Machine-learning estimates for materials that may not exist (not simulated directly):

According to ML-HSE06 + spin-orbit coupling, the Ga<sub>0.625</sub>In<sub>0.375</sub>P–AlP<sub>0.0625</sub>As<sub>0.9375</sub> heterointerface (substrate: GaAs(001)) (remark: this method failed a lab check) has a valence band step from AlAs<sub>0.9375</sub>P<sub>0.0625</sub> to In<sub>0.375</sub>Ga<sub>0.625</sub>P of 0.15 eV.
At the ML-HSE06 + spin-orbit coupling level, the GaSb–In<sub>0.75</sub>Al<sub>0.25</sub>As<sub>0.625</sub>P<sub>0.375</sub> heterointerface (substrate: Al<sub>0.375</sub>Ga<sub>0.625</sub>Sb(001)) (remark: this method failed a lab check) shows a valence band step from In<sub>0.75</sub>Al<sub>0.25</sub>As<sub>0.625</sub>P<sub>0.375</sub> to GaSb of 0.66 eV.
At the ML-HSE06 + spin-orbit coupling level, the Ga<sub>0.4375</sub>In<sub>0.5625</sub>As–In<sub>0.8125</sub>Ga<sub>0.1875</sub>As<sub>0.75</sub>Sb<sub>0.25</sub> heterointerface (substrate: In<sub>0.55</sub>Ga<sub>0.45</sub>As(110)) (remark: this method failed a lab check) shows a valence band step from In<sub>0.8125</sub>Ga<sub>0.1875</sub>As<sub>0.75</sub>Sb<sub>0.25</sub> to In<sub>0.5625</sub>Ga<sub>0.4375</sub>As of -0.46 eV.
At the ML-HSE06 + spin-orbit coupling level, the In<sub>0.1875</sub>Al<sub>0.8125</sub>As<sub>0.3125</sub>P<sub>0.5</sub>Sb<sub>0.1875</sub>–Ge heterointerface (substrate: GaAs(110)) (remark: this method failed a lab check) shows a valence band step from Ge to In<sub>0.1875</sub>Al<sub>0.8125</sub>As<sub>0.3125</sub>P<sub>0.5</sub>Sb<sub>0.1875</sub> of -0.92 eV.
At the ML-HSE06 + spin-orbit coupling level, the GaAs–AlSb<sub>0.375</sub>As<sub>0.625</sub> heterointerface (substrate: In<sub>0.25</sub>Al<sub>0.75</sub>As(001)) (remark: this method failed a lab check) shows a valence band step from AlAs<sub>0.625</sub>Sb<sub>0.375</sub> to GaAs of 0.08 eV.
At the ML-HSE06 + spin-orbit coupling level, the ZnTe<sub>0.5</sub>Se<sub>0.5</sub>–CdS<sub>0.8125</sub>Se<sub>0.0625</sub>Te<sub>0.125</sub> heterointerface (substrate: GaSb(001)) (remark: this method failed a lab check) shows a valence band step from CdS<sub>0.8125</sub>Se<sub>0.0625</sub>Te<sub>0.125</sub> to ZnSe<sub>0.5</sub>Te<sub>0.5</sub> of 0.60 eV.
At the ML-HSE06 + spin-orbit coupling level, GaAs0.75Sb0.25/Si0.6875Ge0.1875Sn0.125 on Si0.5625Ge0.4375(001) (remark: this method failed a lab check) shows a valence band step from Si<sub>0.6875</sub>Ge<sub>0.1875</sub>Sn<sub>0.125</sub> to GaAs<sub>0.75</sub>Sb<sub>0.25</sub> of 0.20 eV.
At the ML-HSE06 + spin-orbit coupling level, the Ge<sub>0.59375</sub>Si<sub>0.40625</sub>–Ge<sub>0.53125</sub>Si<sub>0.46875</sub> heterointerface (substrate: ZnSe(110)) (remark: this method failed a lab check) shows a valence band step from Si<sub>0.46875</sub>Ge<sub>0.53125</sub> to Si<sub>0.40625</sub>Ge<sub>0.59375</sub> of 0.03 eV.
At the ML-HSE06 + spin-orbit coupling level, the Ga<sub>0.75</sub>In<sub>0.25</sub>As–Al<sub>0.4375</sub>Ga<sub>0.5625</sub>As<sub>0.625</sub>P<sub>0.375</sub> heterointerface (substrate: GaAs(001)) (remark: this method failed a lab check) shows a valence band step from Al<sub>0.4375</sub>Ga<sub>0.5625</sub>As<sub>0.625</sub>P<sub>0.375</sub> to In<sub>0.25</sub>Ga<sub>0.75</sub>As of 0.47 eV.
At the ML-HSE06 + spin-orbit coupling level, the Sn<sub>0.125</sub>Ge<sub>0.875</sub>–Mg<sub>0.4375</sub>Cd<sub>0.5625</sub>S heterointerface (substrate: GaAs(110)) (remark: this method failed a lab check) shows a valence band step from Cd<sub>0.5625</sub>Mg<sub>0.4375</sub>S to Ge<sub>0.875</sub>Sn<sub>0.125</sub> of 2.47 eV.
According to ML-HSE06 + spin-orbit coupling, AlN/Mg0.125Zn0.875O on Al0.5625Ga0.4375N(0001) (remark: this method failed a lab check) has a valence band step from Mg<sub>0.125</sub>Zn<sub>0.875</sub>O to AlN of -0.67 eV.
At the ML-HSE06 + spin-orbit coupling level, the Mg<sub>0.5</sub>Hg<sub>0.5</sub>Te–MgTe<sub>0.75</sub>Se<sub>0.25</sub> heterointerface (substrate: CdTe(001)) (remark: this method failed a lab check) shows a valence band step from MgSe<sub>0.25</sub>Te<sub>0.75</sub> to Hg<sub>0.5</sub>Mg<sub>0.5</sub>Te of 0.59 eV.